Crystal; Symmetry; Theory; Remark; Result
tetragonal Au2Mg4Sn3Sb; No. 115; ML-r2SCAN meta-GGA; -; longitudinal elastic wave velocity (vl) 3.5 km/s
CuPd3O6; C2/m; ML-r²SCAN+U; -; electron density-of-states effective mass 3 m₀
Ca2(AlO3)F; P21/c; ML-r2SCAN meta-GGA; -; E_ZPE 67 meV/atom
monoclinic MgNi2Al3; No. 9; ML-r2SCAN meta-GGA; -; lowest free-carrier plasma energy 3.0 eV
cubic V3Ni; No. 223; ML-r2SCAN meta-GGA; -; estimated energy gap including spin-orbit interaction 0.0 eV
orthorhombic RaGd2O4; No. 62; ML-r²SCAN+SOC; -; conduction band spin splitting parameter αc 0.000 eV Å
AlMn6Ge6; P6/mmm; ML-r2SCAN meta-GGA; probably metallic, and in good metals electrons carry most of the heat; κL,min 1.3 W/mK
monoclinic U2As2O11; No. 14; ML-r²SCAN+SOC; -; r²SCAN energy gap with spin-orbit interaction 2.4 eV
triclinic C10H10N4PPd4; No. 2; ML-r²SCAN+rVV10 shifted to the HSE06 gap; -; optical birefringence (λ → ∞) 0.4
monoclinic Sr4Mn2Ga3; No. 12; ML-r2SCAN meta-GGA; -; ħω_p (max) 2.3 eV
monoclinic LaY3Ni4Ge8; No. 5; ML-r2SCAN meta-GGA; -; imaginary part of the interband dielectric function at 1 eV 27
tetragonal Ac2InGaO6; No. 123; ML-r²SCAN+U; -; electron m* (∥ c) 0.3 m₀
BeGa2Te2; P3m1; ML-r2SCAN meta-GGA; -; TD derived from the average phonon frequency 348 K
orthorhombic In3CuGa; No. 69; ML-r2SCAN meta-GGA; -; imaginary part of the interband dielectric function at 1 eV 71
orthorhombic ZrAgInGa; No. 47; ML-r2SCAN meta-GGA; -; resistivity–mean free path product (ρλ) 17 ×10⁻¹⁶ Ω m²
orthorhombic Zr2Ni2Pd2BiGa; No. 63; ML-r2SCAN meta-GGA; -; imaginary part of the interband dielectric function at 2 eV 20